hexagonal O16PbSn7 (#169) by ML-r²SCAN + spin-orbit coupling → conduction-band spin splitting 0.0 meV
triclinic C44H22I4Al4 (#2) by ML-r²SCAN + spin-orbit coupling → valence-band spin-splitting coefficient α 0.0000 eV Å
trigonal Co2Pd6Sn (#164) by ML-r2SCAN meta-GGA → product of electrical resistivity ρ and carrier mean free path λ 12.7 ×10⁻¹⁶ Ω m²
rhombohedral Al3S11V6Y (#166) by ML-r²SCAN+rVV10 shifted to the HSE06 gap → RI at 589 nm (polarization ⊥ c) 3.35